Estimates from a network trained on simulations for possibly hypothetical materials:

[ML-r²SCAN] AuRh2Mg8 (C2/m, no. 12): imaginary part of the interband dielectric function at 2 eV = 16.1
[ML-r²SCAN] InAgCuY (F-43m, no. 216): imaginary part of the interband dielectric function at 2 eV = 18.5
[ML-r²SCAN] Au15Ag40Ni (P1, no. 1): imaginary part of the interband dielectric function at 2 eV = 3.13
[ML-r²SCAN] GaAuY4S (Cmcm, no. 63): imaginary part of the interband dielectric function at 2 eV = 15.5
[ML-r²SCAN] ZnAgBa4N2 (Amm2, no. 38): imaginary part of the interband dielectric function at 2 eV = 10.5
[ML-r²SCAN] Rh6IrGa3Hf4La (I4/mmm, no. 139): imaginary part of the interband dielectric function at 2 eV = 17.9
[ML-r²SCAN] AuTa4B2P (P-6m2, no. 187): imaginary part of the interband dielectric function at 2 eV = 18.0
[ML-r²SCAN] Co4Sn5 (P4/mmm): imaginary part of the interband dielectric function at 2 eV = 19.5
[ML-r²SCAN] Ni4Zn3La2Ge (P-4m2, no. 115): imaginary part of the interband dielectric function at 2 eV = 18.2
[ML-r²SCAN] In7Ag5Sr (Imm2, no. 44): imaginary part of the interband dielectric function at 2 eV = 22.3
[ML-r2SCAN+rVV10] La6Y3Te3Rh2Au4 (P3, no. 143): imaginary part of the interband dielectric function at 2 eV = 10.0
[ML-r2SCAN+rVV10] BiYAs2 (F-43m, no. 216): imaginary part of the interband dielectric function at 2 eV = 17.4
[ML-r²SCAN] Sr2Y3Ge7 (Cmmm, no. 65): imaginary part of the interband dielectric function at 2 eV = 16.9
[ML-r²SCAN] Au3Ir4In8Y6 (P1, no. 1): imaginary part of the interband dielectric function at 2 eV = 19.9
[ML-r²SCAN] YSb (Pm-3m): imaginary part of the interband dielectric function at 2 eV = 9.4
[ML-r²SCAN] Pt5CuSc4 (P4/mmm, no. 123): imaginary part of the interband dielectric function at 2 eV = 11.5
[ML-r²SCAN] Al2Zr6O (P-6m2, no. 187): imaginary part of the interband dielectric function at 2 eV = 21.5
[ML-r²SCAN] Sr7CaZn2Mo (C2/m): imaginary part of the interband dielectric function at 2 eV = 8.8
[ML-r²SCAN] TeAuAl (P-62m, no. 189): imaginary part of the interband dielectric function at 2 eV = 14.5
[ML-r2SCAN+rVV10] Ca2AuGe (R3m): imaginary part of the interband dielectric function at 2 eV = 9.3
[ML-r²SCAN] Au5Y6 (Immm, no. 71): imaginary part of the interband dielectric function at 2 eV = 7.1
[ML-r²SCAN] Ni2ZrSi3 (I4/mmm, no. 139): imaginary part of the interband dielectric function at 2 eV = 20.2
[ML-r²SCAN] NiPt5 (P-62m, no. 189): imaginary part of the interband dielectric function at 2 eV = 21.1
[ML-r²SCAN] Nb7Ti3B20 (Pmmm, no. 47): imaginary part of the interband dielectric function at 2 eV = 18.1